# Output of a DFT surrogate for known or invented materials (not calculations)

Ba3 Ni1 O9 W2(10$\bar{1}$0) surface (space group P6$_{3}$/mmc, No. 194) by ML-r²SCAN+U -> surface energy 0.9 J/m2
crystalline TaZr on amorphous HfO2 with 2 O/nm² between them by ML-DFT (r2SCAN) (remark: a learned potential made the glass) -> unrelaxed work of separation 3.5 J/m²